Estimates from a network trained on simulations (not simulated directly)

When amorphous Ga9S78Si13 is calculated with an ML model of a learned potential, the mass density is 2.02 g cm⁻³. We ran ML-r2SCAN on tetragonal CoGeP3Ru3 (#123) and found that its modulus of elasticity in shear is 89 GPa. When monoclinic MnCr2S4 (#12) is calculated with ML-r2SCAN, the average lattice thermal conductivity κ_L at 300 K without isotope scattering (Boltzmann transport equation, r2SCAN) is 6.3 W m-1 K-1. We ran ML-r2SCAN on tetragonal ScPt9(210) (#83) and found that its specific surface energy is 1.96 J m-2. When β-Ga2O3/β-AlIn0.25Ga0.75O3 on β-Al0.75In0.25GaO3(010) is calculated with an ML model of a dielectric-dependent hybrid with spin–orbit coupling (remark: this method failed a lab check), the valence band offset of the first layer with respect to the second layer is 0.08 eV. We ran ML-r²SCAN with hybrid band edges on the a-Sn2Li2O5/GaN insulator-semiconductor interface (remark: a learned potential made the glass; this method failed a lab check) and found that its conduction band offset (CBO, the insulator minus the semiconductor) is -0.44 eV. When orthorhombic CrNiRhPt (#47) is calculated with ML-r2SCAN, the plasma frequency is 5.55 eV. When monoclinic SrScCoSnS4 (#14) is calculated with ML-r2SCAN, the ion-clamped dielectric constant is 9.3.